crystalline Al$_3$Ru/ZrO$_2$ interface, with 2 interfacial O atoms per nm²
functional: ML-DFT-r2SCAN
remark: a learned potential made the glass; this method failed a lab check
effective gate work function φ$_m$,eff: 3.64 eV

B$_{10}$Co$_{50}$Fe$_{15}$Ge$_{25}$ glass
functional: ML-DFT-r2SCAN
remark: a learned potential made the glass; the modulus is about 15% above a fully relaxed glass's
Young modulus: 137 GPa

hexagonal Sr$_2$Pt$_7$In$_{12}$ (space group P-6, no. 174), (21-31) surface
functional: ML-RPBE
CH$_3$ adsorption energy using the revised PBE functional of Hammer, Hansen and Nørskov: 0.81 eV

rhombohedral Bi (space group R-3m, no. 166), isolated Al solute atom
functional: ML-r²SCAN+rVV10
dissolution energy from the elemental solute: 0.83 eV

monoclinic Sr$_3$Sc(CN$_2$)$_2$F$_5$ (space group Cm, no. 8), (11-2) surface
functional: ML-DFT-r2SCAN
γ$_{surf}$: 0.61 J m-2

crystalline Sc$_3$Nb/ZrO$_2$ interface
functional: ML-DFT-r2SCAN
remark: a learned potential made the glass; this method failed a lab check
effective gate work function φ$_m$,eff: 3.48 eV

MgGeO3 (space group C2/c), Nd on Mg's site, in the growth that favours it most
functional: ML-r²SCAN with HSE06 band edges
remark: further charges may be stable
defect formation energy at mid-gap: 0.99 eV

tetragonal CuCd$_4$O$_5$ (space group I4/m, no. 87), (310) surface, from the bulk band edges
functional: ML-DFT-HSE06
ionization potential: 5.31 eV